# Predictions of a model fitted to DFT for possibly hypothetical materials (not simulated directly)

We ran ML-r2SCAN+rVV10 on monolayer PtTe₂ on an As(0001) electrode and found that its rigid work of separation is 0.30 J/m².

When monolayer InSe on a TiTe₂ electrode is calculated with ML-r2SCAN+rVV10, the rigid work of separation is 0.25 J/m².

When monolayer ZrSe₂ on an Ir(100) electrode is calculated with ML-r2SCAN+rVV10, the rigid work of separation is 1.80 J/m².

We ran ML-r2SCAN+rVV10 on monolayer ZrSe₂ on a Co(0001) electrode and found that its rigid work of separation is 1.23 J/m².

We ran ML-r2SCAN+rVV10 on monolayer antimonene on TaN(100) and found that its rigid work of separation is 2.28 J/m².

We ran ML-r2SCAN+rVV10 on monolayer PtS₂ on a Sb(011̄2) electrode and found that its rigid work of separation is 0.39 J/m².

We ran ML-r2SCAN+rVV10 on monolayer Bi2Te3 on Ru(0001) and found that its rigid work of separation is 1.90 J/m².

When monolayer WS₂ on a TiSe₂ electrode is calculated with ML-r2SCAN+rVV10, the rigid work of separation is 0.28 J/m².

We ran ML-r2SCAN+rVV10 on monolayer arsenene on a CoSi₂(110) electrode and found that its rigid work of separation is 1.34 J/m².

We ran ML-r2SCAN+rVV10 on monolayer WS₂ on a NbSe₂ electrode and found that its rigid work of separation is 0.30 J/m².

When monolayer WS₂ on a VS₂ electrode is calculated with ML-r2SCAN+rVV10, the rigid work of separation is 0.32 J/m².